the amorphous SiO2/HfO2 interface modified by an oxide layer of 75 at.% Pm and 25 at.% Ca on a cation basis was studied in ML-r2SCAN (remark: a learned potential made the glass; this method failed a lab check; the HfO2 is largely crystalline), where its shift in threshold voltage equals -0.666 V. BaLaInO4 (barium lanthanum indate) (space group No. 14) was studied in ML-HSE06, where its estimated energy band gap equals 4.31 eV. LaCa7Pd40Sn8 (space group No. 139) was studied in ML-r2SCAN, where its estimated energy band gap equals 0.00 eV. Within ML-RPBE, the (011) IrGe surface (space group No. 62) is found to have a N adsorption energy (RPBE) of 1.35 eV. Within ML-r2SCAN, GeS5 (space group R32) is found to have a me* of 0.78 m_0. Na6U3Mo3O20 (space group Ima2) was studied in ML-r²SCAN+U and HSE06, where its electronic dielectric constant equals 3.98. Within ML-r2SCAN, CoMnO3(OK) (space group No. 31) is found to have a ΔHf of -1.76 eV/atom. Within ML-r²SCAN+rVV10, amorphous TaBaZrOx (Ta:Ba:Zr = 46:28:26) (remark: a learned potential made the glass) is found to have a formation energy per atom of -3.33 eV/atom. Within ML-r²SCAN with HSE06 band edges, Cu2As on β-Ga2O3(001) (remark: this method failed a lab check) is found to have an n-type barrier height of 1.08 eV. Within ML-r²SCAN+rVV10 with HSE06 band edges, orthorhombic InPO4(011) contacted by orthorhombic ZrSi(001) (remark: this method failed a lab check) is found to have an n-type barrier height of 1.01 eV. the (40-41) ZrZn2 surface (space group No. 148) was studied in ML-r2SCAN, where its surface energy per unit area equals 1.69 J/m². Within ML-HSE06, C10H11VO4S (space group P-1) is found to have an estimated energy band gap of 3.02 eV. In3GeO6 (space group No. 36) was studied in ML-r2SCAN, where its shear modulus G equals 46.6 GPa. hexagonal AgAlO2(10-10) covered by hexagonal Y5Si3(10-10) was studied in ML-r²SCAN+rVV10 (remark: this method failed a lab check), where its work of separation (WoS) equals 2.73 J/m². Within ML-r2SCAN, MgSn4 (space group No. 139) is found to have an unscreened plasma frequency of 8.13 eV. Within ML-r2SCAN, an isolated Fe solute atom in body-centered tetragonal indium metal is found to have an enthalpy of solution from the pure element of 1.42 eV.